Machine-learning estimates, not calculations

[surrogate r²SCAN+rVV10] bcc lithium(110) on top of tetragonal Si3Ge(112) [diamond structure (110)] (remark: this method failed a lab check: work of separation): interfacial work of separation = 2.39 J/m²
[surrogate r²SCAN+rVV10] cubic PtSn2(110) on top of hexagonal Pt2Ge(11-21): interfacial work of separation = 2 J/m²